Estimates, from a fitted model

For each compound: ML-estimated band gap [eV]; ML-estimated high-frequency dielectric constant; ML-estimated heat conductivity [W/(m K)]; ML-estimated Debye temperature θ_D [K]; ML-estimated enthalpy of formation [eV/at.]
P$_{0.05}$Ti$_{0.95}$O$_2$ (Pbcn, orthorhombic) | 3.19, 6.0, 4.70, 688, -3.25
TaZnNO$_2$ | 2.77, 5.9, 3.35, 421, -1.94
FeTi$_2$O$_2$N$_2$ | 0.95, 8.0, 4.81, 588, -1.98
In$_2$Rb$_2$Sb$_2$TeSe$_8$ | 1.60, 6.9, 0.457, 155, -0.64
calcium chromium indium fluoride Ca$_2$Cr$_3$In$_3$F$_{22}$ | 3.79, 2.15, 1.94, 359, -3.11
lithium copper mercury phosphide Li$_{0.4}$Cu$_{0.6}$HgP | 0.77, 14.5, 7.5, 204, -0.19
Li$_{0.2}$Zn$_{0.8}$Ge$_{1.14}$In$_{0.86}$N$_3$ | 2.42, 5.2, 12.2, 500, -0.31
Rb$_3$SbSe$_4$ | 2.13, 4.15, 0.66, 128, -0.99
lanthanum neodymium scandium sulfide La$_{0.9}$Nd$_{0.1}$ScS$_3$ | 2.09, 7.1, 1.43, 327, -2.35
CaBe2P1.88As0.12 | 1.57, 8.6, 8.2, 570, -0.84
Rb2.25K0.75Cr2P3S12 | 1.60, 4.69, 1.00, 226, -0.87
As1.98P0.02S3 | 2.55, 6.8, 1.76, 199, -0.18
aluminum yttrium nitride Al$_{0.5}$Y$_{0.5}$N | 3.69, 5.3, 7.3, 549, -1.69
Rb2PtBr6 | 1.81, 3.87, 0.65, 124, -1.19
copper titanium oxide Cu$_4$TiO$_4$ | 1.80, 6.7, 1.52, 332, -1.42
scandium lanthanum copper sulfide Sc$_{0.98}$La$_{0.02}$CuS$_2$ | 1.87, 8.0, 2.25, 350, -1.51